Q: What does ML-HSE06+SOC give for In0.1875Al0.125Ga0.6875As0.75P0.25/In0.0625Ga0.9375As0.8125P0.1875 on GaAs(001) (remark: this method failed a lab check)?
A: The band offset VBM(first layer) − VBM(second layer) is -0.08 eV.

Task: estimate the ML-DFT (r2SCAN) result for AuInO2 [P6_3/mmc].
Answer: estimated electronic band gap 0.30 eV